These calculated values have been blurred a little, so none is exact.

Density functional theory with approximate r2SCAN with HSE06 band edges puts the p-type barrier height for the interface between HfNi2Ga and diamond (110) (remark: this method failed its lab check) at about 1.23 eV.
The p-type barrier height for I4/m Nb4N5(100) on P-3m1 SrZn2P2(0001) (remark: this method failed a lab check: a barrier's change between two metals on one substrate), according to approximate r2SCAN+rVV10 with HSE06 band edges, is about 1.34 eV.
With exchange and correlation described by approximate r2SCAN with HSE06 band edges, the p-type barrier height for crystalline Ta3Pt/HfSiO4, interfacial oxygen 4.5 nm⁻² (remark: a learned potential made the glass; doubtful) is 4.18 eV.
When crystalline HfNb/Al2O3 (remark: a learned potential made the glass; doubtful) is treated with approximate r2SCAN with HSE06 band edges, the p-type barrier height is about 5.22 eV.
Approximate r2SCAN+rVV10 with HSE06 band edges | P63/mmc Ta2GaC(0001) on P-3m1 Pr2O2S(0001) (remark: this method failed a lab check: a barrier's change between two metals on one substrate; 4f levels left out) | p-type barrier height | 3.20 eV
For the interface between Ta3B4 and O-terminated diamond (001) (remark: this method failed its lab check), we find the approximate r2SCAN with HSE06 band edges p-type barrier height to be 1.60 eV.
For reference, the approximate r2SCAN with HSE06 band edges p-type barrier height for the interface between NiSi and Si (001), with In segregated at the interface (remark: this method failed its lab check) is about 0.38 eV.
